| formula | symmetry | case | functional | remark | result |
|---|---|---|---|---|---|
| Zr3Sn2S8 | C2/m | Zr_Sn, growth conditions giving the lowest defect formation energy | ML-r2SCAN+rVV10 with HSE06 band edges | further charges may be stable | ΔH_f (E_F = E_VBM + E_g/2) 0.23 eV |
| Al0.125Ga0.875As0.8125P0.1875/AlAs on GaAs(001) | - | - | ML-HSE06+SOC | this method failed a lab check | conduction band offset (AlAs relative to Al0.125Ga0.875As0.8125P0.1875) -0.09 eV |
| Rb2ZrO3 | Pnma | neutral Va_O, O-rich conditions | ML-r2SCAN meta-GGA | - | defect formation energy 6.14 eV |
| Cs5Al9Ga6H10O30 | P1 | - | ML-r2SCAN meta-GGA | without LO-TO splitting | highest optical phonon frequency at Γ 3416 cm⁻¹ |